Estimates, from a fitted model

Columns: ML-estimated bandgap [electron volts]; ML-estimated enthalpy of formation ΔH_f [eV/atom]
Zn2Ca3Rb4PCl11: 4.02, -2.12
dysprosium copper oxide DyCuO: 1.03, -1.97
YBi1.63Sb0.37ClO4: 2.25, -2.18
lanthanum copper selenide La1.6Cu0.46Se2.54: 1.62, -1.96
Sr2.9Ba0.1SbN (Pm-3m): 1.14, -1.09
lutetium neodymium oxide LuNdO3 (Pnma): 5.47, -3.82
BeAg2SnSe1.6O2.4: 1.53, -1.10
K3HS: 3.77, -0.90